{"formula": "AuCu₃ on Si (001), with Zr segregated at the interface", "xc": "ML-DFT-r2SCAN", "interfacial energy [J/m2]": 0.5}
{"formula": "PdSb₂ on InGaP₂ (001)", "xc": "ML-DFT-r2SCAN", "interfacial energy [J/m2]": 0.8}
{"formula": "TaRh₃ on CdSe (0001̄)", "xc": "ML-DFT-r2SCAN", "interfacial energy [J/m2]": 1.0}
{"formula": "V3Rh on InP(001)", "xc": "ML-DFT-r2SCAN", "interfacial energy [J/m2]": 0.3}
{"formula": "TiRe on BP (001)", "xc": "ML-DFT-r2SCAN", "interfacial energy [J/m2]": 0.9}
{"formula": "Au2Bi on AlN(000-1)", "xc": "ML-DFT-r2SCAN", "interfacial energy [J/m2]": 1.6}
{"formula": "Er5Si3 on Si(111)", "xc": "ML-DFT-r2SCAN", "interfacial energy [J/m2]": 0.6}
{"formula": "NbPd₃ on H-terminated diamond (110)", "xc": "ML-DFT-r2SCAN", "interfacial energy [J/m2]": 0.8}
{"formula": "TiB₂ on Si (001)", "xc": "ML-DFT-r2SCAN", "interfacial energy [J/m2]": 2.3}
{"formula": "V₃Rh on ZnS (001)", "xc": "ML-DFT-r2SCAN", "interfacial energy [J/m2]": 1.0}
{"formula": "Rh3Se8 on O-terminated diamond(001)", "xc": "ML-DFT-r2SCAN", "interfacial energy [J/m2]": -0.7}
{"formula": "LaS on In2AsP(001)", "xc": "ML-DFT-r2SCAN", "interfacial energy [J/m2]": 0.2}
{"formula": "VP4 on AlAs(001)", "xc": "ML-DFT-r2SCAN", "interfacial energy [J/m2]": 1.1}
{"formula": "ZrB₂ on 3C-SiC (001)", "xc": "ML-DFT-r2SCAN", "interfacial energy [J/m2]": 2.8}
{"formula": "Pt2Si on ZnSe(001)", "xc": "ML-DFT-r2SCAN", "interfacial energy [J/m2]": 1.2}
{"formula": "Ti₃Pd₅ on 3C-SiC (001)", "xc": "ML-DFT-r2SCAN", "interfacial energy [J/m2]": 1.2}